Neural-network predictions for known or invented materials (not calculations):

Calculations on CsY(ReO3)Cl2 [P21/c] with ML-r²SCAN+rVV10 yield an E(VB) − E(VB−1) of 0.00 eV.
Calculations on Ga1 O4 Si1 Tl1 [P31c] with ML-DFT (r2SCAN) yield an E(VB) − E(VB−1) of 0.00 eV.